Learned estimates of DFT results for real and hypothetical materials.

Crystal, Symmetry, Functional, Remark, Result
GaCoHf, P6₃/mmc, ML-r2SCAN, -, elastic constant C33 199 GPa
"PtSn/Si(100) interface, with segregated Li", -, ML-r2SCAN with HSE06 band edges, this method failed a lab check, p-type barrier height 0.52 eV